Surrogate-model predictions

Q: What does ML-estimated r²SCAN+rVV10 give for CdO(100) covered by Ag2SiS3(001)?
A: The work of separation W_sep is 0.55 J m⁻².

Task: estimate the ML-estimated r²SCAN+rVV10 result for Fm-3m PaAs(100) on P4/mmm Ba2Nb5O9(001).
Answer: work of separation W_sep 1.82 J m⁻²

Q: What does ML-estimated r²SCAN+rVV10 give for Ca2Pt3O8(0001) covered by NdMg2(111) (remark: this method failed a lab check: work of separation)?
A: The work of separation W_sep is 2.92 J m⁻².

Q: What does ML-estimated r²SCAN+rVV10 give for Ir4Si5(100) covered by RuAl(111)?
A: The work of separation W_sep is 4.74 J m⁻².

Task: estimate the ML-estimated r²SCAN+rVV10 result for Fd-3m LaRu2(111) on F-43m Li2AgSb(110) (remark: this method failed a lab check: work of separation).
Answer: work of separation W_sep 1.69 J m⁻²

Task: estimate the ML-estimated r²SCAN+rVV10 result for Mg3P2(110) covered by PdAs2(110) (remark: this method failed a lab check: work of separation).
Answer: work of separation W_sep 1.44 J m⁻²

Task: estimate the ML-estimated r²SCAN+rVV10 result for SrSe(100) covered by TiAlN2(001) [rock salt (100)] (remark: this method failed a lab check: work of separation).
Answer: work of separation W_sep 0.67 J m⁻²

Task: estimate the ML-estimated r²SCAN+rVV10 result for SiC2N4(110) covered by Mg2Ge(110).
Answer: work of separation W_sep 0.9 J m⁻²

Task: estimate the ML-estimated r²SCAN+rVV10 result for Fm-3m Pt(110) on Fm-3m Pb(110).
Answer: work of separation W_sep 2.94 J m⁻²

Task: estimate the ML-estimated r²SCAN+rVV10 result for DyNiSb(100) covered by Ir3Ge7(100) (remark: this method failed a lab check: work of separation).
Answer: work of separation W_sep 2.27 J m⁻²

Q: What does ML-estimated r²SCAN+rVV10 give for IrO2(100) covered by CoSi(100)?
A: The work of separation W_sep is 2.92 J m⁻².

Q: What does ML-estimated r²SCAN+rVV10 give for Cr(110) on a CrB-structured VB(111) substrate (remark: this method has passed no lab check, and failed one on pairs that react)?
A: The work of separation W_sep is 4.77 J m⁻².

Task: estimate the ML-estimated r²SCAN+rVV10 result for Nb3Si2(100) covered by Ni3C(11-23).
Answer: work of separation W_sep 4.62 J m⁻²

Task: estimate the ML-estimated r²SCAN+rVV10 result for Ti2GaN(0001) covered by VRh3(111).
Answer: work of separation W_sep 5.54 J m⁻²

Task: estimate the ML-estimated r²SCAN+rVV10 result for P6422 TaSi2(10-10) on Fd-3m Si(111) (remark: this method failed a lab check: work of separation).
Answer: work of separation W_sep 3.04 J m⁻²

Task: estimate the ML-estimated r²SCAN+rVV10 result for BaO2(001) covered by Ho2O2Se(0001).
Answer: work of separation W_sep 0.57 J m⁻²

Q: What does ML-estimated r²SCAN+rVV10 give for Pd(001) on Si-ended Mo3Si(110) (A15 structure) (remark: this method has passed no lab check, and failed one on pairs that react)?
A: The work of separation W_sep is 4.3 J m⁻².

Task: estimate the ML-estimated r²SCAN+rVV10 result for Fm-3m Cu(100) on Cmcm VB(001).
Answer: work of separation W_sep 3.8 J m⁻²

Q: What does ML-estimated r²SCAN+rVV10 give for RbDyO2(10-14) covered by MnAs(10-10) (remark: this method failed a lab check: work of separation)?
A: The work of separation W_sep is 0.53 J m⁻².

Q: What does ML-estimated r²SCAN+rVV10 give for PdTe(10-11) covered by CuMnAs(100)?
A: The work of separation W_sep is 1.71 J m⁻².

Q: What does ML-estimated r²SCAN+rVV10 give for F-43m ZnTe(110) on P4mm BaTiO3(210)?
A: The work of separation W_sep is 0.75 J m⁻².

Task: estimate the ML-estimated r²SCAN+rVV10 result for TiN(001) on a Pd-terminated delafossite-structured PdCoO2(0001) substrate (remark: this method has passed no lab check, and failed one on pairs that react).
Answer: work of separation W_sep 3.11 J m⁻²

Q: What does ML-estimated r²SCAN+rVV10 give for I4/mmm SnF4(001) on F-43m AlP(110)?
A: The work of separation W_sep is 1.37 J m⁻².

Q: What does ML-estimated r²SCAN+rVV10 give for Ba2NF(10-14) covered by ThN(100) (remark: this method failed a lab check: work of separation)?
A: The work of separation W_sep is 1.04 J m⁻².